Estimates, from a fitted model

Columns: ML-estimated band gap [eV]; ML-estimated incompressibility [GPa]; ML-estimated Debye temperature [kelvins]; ML-estimated room-temperature thermal conductivity [W/(m K)]
FSbTe 1.31 27 161 1.63
CoMgMo₃O₈ 1.26 160 486 5.4
Cl₃CrO₆Tm₃ 2.13 80 297 2.27
SrCl₁.₉₆Br₀.₀₄ 7.44 35 242 1.78
beryllium arsenide 1.33 80 495 16.2
ZnS0.51O0.49 (space group F-43m) 2.96 100 363 9.9
TiCo₀.₄₉Ni₀.₅₁O₃ 2.26 180 565 3.63
CrKMo₂O₈ 2.33 33 309 2.29
TlInO2 (space group I4/mcm) 2.40 68 222 2.52
Ag₂.₇₅Ba₆Sn₄.₂₅S₁₆ 1.89 42 220 0.71
Ag₂MnNiSe₄ 0.58 49 171 1.50
BeSe₅Zn₄ 3.11 71 294 5.0
Ga₃Ge₇Rb₃S₂₀ 3.22 26 244 1.04
GeMgS₂ 2.20 50 357 2.54
orthorhombic lead manganite (space group Pbam) 1.59 90 331 2.19
Sr2Cd(BO3)2 4.76 90 381 2.15
Pd0.95Ge0.05O 0.82 190 335 10.3
Mg₂As₀.₉₄Y₁.₀₆S₅ 2.45 55 332 1.49
BaIrNd2O6 0.63 140 340 1.96
CaNO₂Sb 2.77 58 327 3.18
Si₀.₁Ge₀.₉Sn 0.38 60 269 6.0
BrCdInO₂ 2.90 76 247 3.57
O₄Pb₂Ti 2.96 37 229 1.53
TlAs₂.₉Sb₀.₁PbS₆ 1.78 24 178 0.59